Surrogate-model predictions

[ML-r2SCAN+rVV10] SrNbO3(010)/Ta2C(01-11): work of separation (WoS) = 3.03 J m⁻²
[ML-r2SCAN+rVV10] R-3m Ti5Al2C3(0001) on P4/mmm CuAu(110): work of separation (WoS) = 4.32 J m⁻²
[ML-r2SCAN+rVV10] P63/mmc Mg(0001) on R-3m Bi2Te2Se(0001) (remark: this method failed a lab check: work of separation): work of separation (WoS) = 0.48 J m⁻²
[ML-r2SCAN+rVV10] tetragonal YSi2(001)/InS(100) (remark: this method failed a lab check: work of separation): work of separation (WoS) = 0.5 J m⁻²
[ML-r2SCAN+rVV10] IrGe4(0001)/monoclinic MoO2(010): work of separation (WoS) = 1.19 J m⁻²
[ML-r2SCAN+rVV10] Rb2S3(010)/BaO(100): work of separation (WoS) = 0.38 J m⁻²
[ML-r2SCAN+rVV10] ZnSiN2(010)/AlGaN2(100) [wurtzite (11-20)]: work of separation (WoS) = 4.78 J m⁻²
[ML-r2SCAN+rVV10] GeF2(100)/TaON(100): work of separation (WoS) = 0.84 J m⁻²